Predictions of a model fitted to DFT

[ML-r2SCAN+rVV10 with HSE06 band edges] Co(0001) on ThO2(111) (fluorite structure): Schottky barrier height for electrons = 2.36 eV